{"compound": "Si0.9375Ge0.0625/Si0.3125Ge0.6875 interface, strained to Si0.5Ge0.5 (001)", "method": "ML-HSE06 + spin-orbit coupling", "estimated bandgap of Si0.9375Ge0.0625 [eV]": 0.80}
{"compound": "In0.125Ga0.875As/In0.1875Al0.8125As0.5Sb0.5 on Si0.5Ge0.5(110)", "method": "ML-HSE06 + spin-orbit coupling", "estimated bandgap of In0.125Ga0.875As [eV]": 1.03}
{"compound": "Hg0.3125Cd0.6875Te/Hg0.6875Cd0.3125S0.0625Te0.9375 interface, strained to CdTe (001)", "method": "ML-HSE06 + spin-orbit coupling", "estimated bandgap of Hg0.3125Cd0.6875Te [eV]": 0.67}
{"compound": "In0.5625Ga0.4375As0.0625P0.9375/MgS0.375Se0.625 interface, strained to GaAs (001)", "method": "ML-HSE06 + spin-orbit coupling", "estimated bandgap of In0.5625Ga0.4375As0.0625P0.9375 [eV]": 1.77}
{"compound": "Al0.1875Ga0.8125As/AlAs0.1875P0.8125 interface, strained to GaAs (001)", "method": "ML-HSE06 + spin-orbit coupling", "estimated bandgap of Al0.1875Ga0.8125As [eV]": 1.53}
{"compound": "Al0.0625Ga0.9375N/In0.0625Al0.625Ga0.3125N interface, strained to GaN (10−10)", "method": "ML-HSE06 + spin-orbit coupling", "estimated bandgap of Al0.0625Ga0.9375N [eV]": 3.31}
{"compound": "In0.1875Al0.8125As0.5P0.5/In0.75Al0.25P interface, strained to GaAs (001)", "method": "ML-HSE06 + spin-orbit coupling", "estimated bandgap of In0.1875Al0.8125As0.5P0.5 [eV]": 2.02}
{"compound": "GaAs0.5625P0.4375/Si0.5Ge0.5 interface, strained to Si0.6875Ge0.3125 (001)", "method": "ML-HSE06 + spin-orbit coupling", "estimated bandgap of GaAs0.5625P0.4375 [eV]": 1.67}
{"compound": "GaAs0.125Sb0.875/In0.6875Al0.3125As on InP(001)", "method": "ML-HSE06 + spin-orbit coupling", "estimated bandgap of GaAs0.125Sb0.875 [eV]": 0.64}
{"compound": "In0.375Ga0.625As/In0.375Al0.625Sb interface, strained to GaSb (001)", "method": "ML-HSE06 + spin-orbit coupling", "estimated bandgap of In0.375Ga0.625As [eV]": 0.226}
{"compound": "In0.3125Al0.6875As0.25P0.75/Ge interface, strained to In0.625Al0.375As (001)", "method": "ML-HSE06 + spin-orbit coupling", "estimated bandgap of In0.3125Al0.6875As0.25P0.75 [eV]": 1.58}
{"compound": "Zn0.8125Mg0.1875S0.3125Se0.6875/GaAs0.4375P0.5625 interface, strained to Si0.125Ge0.875 (110)", "method": "ML-HSE06 + spin-orbit coupling", "estimated bandgap of Zn0.8125Mg0.1875S0.3125Se0.6875 [eV]": 2.66}
{"compound": "InP/In0.5Al0.4375Ga0.0625P interface, strained to Ge (110)", "method": "ML-HSE06 + spin-orbit coupling", "estimated bandgap of InP [eV]": 1.35}
{"compound": "In0.9375Ga0.0625As/In0.625Al0.375As0.25P0.75 interface, strained to InAs (001)", "method": "ML-HSE06 + spin-orbit coupling", "estimated bandgap of In0.9375Ga0.0625As [eV]": 0.277}
{"compound": "Cd0.0625Mg0.9375Se/In0.375Al0.625As0.875Sb0.125 on AlAs0.5625Sb0.4375(001)", "method": "ML-HSE06 + spin-orbit coupling", "estimated bandgap of Cd0.0625Mg0.9375Se [eV]": 3.33}
{"compound": "In0.3125Ga0.6875As/In0.1875Al0.8125As0.8125Sb0.1875 interface, strained to GaAs0.3125Sb0.6875 (110)", "method": "ML-HSE06 + spin-orbit coupling", "estimated bandgap of In0.3125Ga0.6875As [eV]": 0.372}